Compound & Symmetry & Case & Theory & Remark & Result \\
\hline
amorphous Ga87Hf13 oxide & - & - & ML-r2SCAN+rVV10 & a learned potential made the glass & mass density ρ_m 5.91 g cm⁻³ \\
amorphous Zr39S33Te28 & - & - & ML-r2SCAN with HSE06's shift & a learned potential made the glass; this method failed a lab check & predicted Tauc optical gap 1.76 eV \\
ZnLaAsO & P4/nmm, no. 129 & lanthanum-on-zinc antisite (La_Zn) & ML-HSE & further charges may be stable & E(0/+) - E_VBM 1.27 eV \\
C14H12CuN8O2 & C2/c & - & ML-r2SCAN+rVV10 & - & predicted E_gap 1.64 eV \\
Zn₂Mg₆Y(100) surface & P4/mmm, no. 123 & - & ML-r²SCAN & - & H adsorption energy (r2SCAN) -0.45 eV \\
V₂ZnBi₂O₉ & Cmc2₁, no. 36 & - & ML-r2SCAN+rVV10 & - & modulus of rigidity 41.6 GPa \\
Ni₃Ge₈As₄Ir₃Rh₆(001) surface & Pm, no. 6 & - & ML-r2SCAN+rVV10 & - & surface energy σ 1.73 J/m^2 \\
BaCl₂(100) on top of InGaP₂(100) [zincblende (110)] & - & - & ML-r2SCAN+rVV10 with HSE06 band edges & - & VBO (film − the substrate) -3.29 eV \\